Estimates, from a fitted model

Each compound, then its ML-estimated band gap [electronvolts]
Ba2DyAsO6 = 4.52
monoclinic RbGaS3 (P2_1/c, No. 14) = 2.84
Al0.9In0.1N = 4.96
Cr0.77Re0.23O2 = 1.14
Ca4MnZnSi3N8 = 3.07
potassium hexachlorotechnetate(IV) (K2TcCl6) = 2.17
Cu0.03P0.291As1.649Te2.94 = 0.70
GdNa3Ag4Se6 (P21/c) = 1.30